Machine-learning estimates, not calculations

compound & space group & case & theory & remark & result \\
\hline
α-quartz GeO2 & P3121 & nearest-neighbour pair of C on the Ge sublattice and the Ge monovacancy & ML-HSE06 & shallow levels aren't counted & location of ε(+1/0) above the valence band edge 1.35 eV \\
baddeleyite (ZrO2) & - & nearest-neighbor pair of Sc replacing a Zr atom and substitutional C on the Zr sublattice & ML-HSE06 & shallow levels aren't counted & +3/+2 charge-state transition energy above the VBM 0.25 eV \\
zinc-blende SiGe & F-43m & silver replacing a germanium atom next to phosphorus on the silicon site, an ordered alloy & ML-HSE06 & shallow levels aren't counted & 0/-1 level, VBM-referenced 0.62 eV \\
diamond & - & La_C-P_C pair & surrogate HSE06 & shallow levels aren't counted & transition level above valence band (0/-2) 5.3 eV \\
zinc-blende GaAs & F-43m & Sr_Ga-V_Ga complex & ML-estimated HSE06 & shallow levels aren't counted & 0/-1 level relative to the VBM 0.51 eV \\
2H-AlN & - & complex of Sb substituting for Al and a Co atom at an interstitial site & ML-predicted HSE06 & shallow levels aren't counted & energy of the +1/0 transition above the valence band top 4.25 eV \\
α-Al2O3 & - & Cu_Al-Fe_Al complex & ML-estimated HSE06 & shallow levels aren't counted & location of ε(-1/-2) above the valence band edge 4.01 eV \\
monoclinic HfO2 & - & F_i defect with the C_Hf substitutional defect as its nearest neighbour & ML-predicted HSE06 & shallow levels aren't counted & ε(+1/0) − E_V 0.82 eV \\
germanium & - & complex of an extra, interstitial N atom and interstitial O & surrogate HSE06 & shallow levels aren't counted & thermodynamic charge transition level (0/-1) from the valence band 0.62 eV \\
β-Ga2O3 & - & nearest-neighbor pair of N substituting for O and substitutional As on the O sublattice & ML-estimated HSE06 & shallow levels aren't counted & transition level above valence band (+4/+2) 1.53 eV \\
InGaZnO4 & P2/m & complex of a Hf atom occupying a Ga site and an extra, interstitial F atom, an ordered alloy & ML-HSE06 & shallow levels aren't counted & +2/+1 level relative to the VBM 0.07 eV \\
HfZrO4 & Pc & nearest-neighbor pair of Zn at a Hf site and K in place of one Zr atom, an ordered alloy & estimated HSE06 & shallow levels aren't counted & transition level above valence band (-1/-2) 1.47 eV \\